Y₂PtZn in P4/mmm by ML-r²SCAN => C66 41.9 GPa
FeSe₃O in P1, at a temperature of 300 K by ML-r2SCAN+rVV10 => 50% quantile of the κL-weighted phonon frequency distribution 32.1 cm⁻¹
Pd₃In₂Sb in Cmcm by ML-r²SCAN => CIELAB lightness L* 80.8
Y8Al6In3Ru9 in Pmmm by ML-r²SCAN => Ranganathan–Ostoja-Starzewski anisotropy index 0.30
Sb₅Co₁₀Si₁₆ (100) in F4̄3m by ML-r²SCAN => mean in-plane tensile surface stress 1.39 N/m
NbN (001) covered by Ir (111) by ML-r2SCAN+rVV10 => equilibrium interface separation deq 2.23 Å
Bi₂SO₅ in P1 by ML-r2SCAN+rVV10 => magnetic moment 0.000 Bohr magnetons per atom
PbRu7O16 in Immm by ML-r²SCAN => rms Fermi velocity ⟨v_F²⟩^(1/2) 2.26 ×10⁵ m/s
Li₂PrGdSiGe in Pmmm by ML-r²SCAN => C33 113 GPa
Ca₂NiTiO₅ in P2₁/m by ML-r²SCAN => C33 236 GPa
La6Ga2NiAg6 in Pca21 by ML-r²SCAN => maximum Drude plasma frequency 2.75 eV
Y₁₈Sn₁₅As₈Se₇ in C2/m by ML-r2SCAN+rVV10 => optical reflectivity R at 650 nm 42.1 %
LiVS₂ in P6₃mc by ML-r²SCAN => Ranganathan–Ostoja-Starzewski anisotropy index 0.31
MnV₃S₈ in P6₃mc by ML-r²SCAN => shear sound velocity 3.23 km s⁻¹
As₁₀Se₃ in R3̄m by ML-r2SCAN+rVV10 => optical reflectivity R at 550 nm 58.8 %
CeAu2Al2 in P4/nmm by ML-r²SCAN => speed of sound (longitudinal) 4.05 km s⁻¹